Within ML-r2SCAN with HSE06 band edges, a S_Se center in ordered Sn0.5Ge0.5Se0.5S0.5 (space group P21/m) (defect formation energy minimized over growth conditions) (remark: further charges may be stable) is found to have a formation energy with Fermi level in mid gap of 0.01 eV.
A Li_i center in NaNd3GeS7 (space group P63) (defect formation energy minimized over growth conditions) was studied in ML-r2SCAN with HSE06 band edges (remark: further charges may be stable), where its formation energy with Fermi level in mid gap equals 0.61 eV.
A V_Te center in AsTe2 (space group C2) (defect formation energy minimized over growth conditions) was studied in ML-r2SCAN+rVV10 with HSE06 band edges (remark: further charges may be stable), where its formation energy with Fermi level in mid gap equals 0.85 eV.
Within ML-r2SCAN with HSE06 band edges, interstitial H in NaCoTiO4 (space group P21/m) (in the growth that favours it most) (remark: further charges may be stable) is found to have a formation energy with Fermi level in mid gap of 0.73 eV.